A fitted model's guesses for known or invented materials.

## Pd with Ga in solid solution (800 K)
ML-r2SCAN results
segregation free energy at grain boundaries (ΔF_seg): -0.2 eV

## iodine in hexagonal close-packed cobalt at 900 K
ML-r2SCAN results
segregation free energy at grain boundaries (ΔF_seg): -1.1 eV

## Cu with Re in solid solution (750 K)
ML-r2SCAN results
segregation free energy at grain boundaries (ΔF_seg): -0.3 eV

## Ru with Pd in solid solution (450 K)
ML-r2SCAN results
segregation free energy at grain boundaries (ΔF_seg): -0.4 eV

## N in Rh at 550 K
ML-r2SCAN results
segregation free energy at grain boundaries (ΔF_seg): -0.9 eV

## Rh with Sn in solid solution (500 K)
ML-r2SCAN results
segregation free energy at grain boundaries (ΔF_seg): -0.6 eV

## Cu with Au in solid solution (400 K)
ML-r2SCAN results
segregation free energy at grain boundaries (ΔF_seg): -0.3 eV

## potassium in hexagonal close-packed cobalt at 900 K
ML-r2SCAN results
segregation free energy at grain boundaries (ΔF_seg): -1.7 eV

## Co with V in solid solution (750 K)
ML-r2SCAN results
segregation free energy at grain boundaries (ΔF_seg): -0.2 eV

## Co with Hf in solid solution (750 K)
ML-r2SCAN results
segregation free energy at grain boundaries (ΔF_seg): -0.8 eV

## Ag with Br in solid solution (850 K)
ML-r2SCAN results
segregation free energy at grain boundaries (ΔF_seg): -0.5 eV

## Rh with Ba in solid solution (550 K)
ML-r2SCAN results
segregation free energy at grain boundaries (ΔF_seg): -2.2 eV